# Estimates from a network trained on simulations for known or invented materials

When NbIn8 (#139) is calculated with ML-DFT-r2SCAN, the stiffness coefficient c44 is 9.8 GPa.

When La10Si6Pd4Pb5 (#38) is calculated with ML-DFT-r2SCAN, the stiffness coefficient c44 is 30.2 GPa.